CaCl2·6H2O (P321), (20-21) surface, from the bulk band edges / ML-HSE06 / VBM depth below vacuum 7.82 eV
(1 1 0)-oriented Cu2Fe3CrO8 surface (No. 17), from the bulk band edges / ML-r2SCAN / VBM depth below vacuum 5.32 eV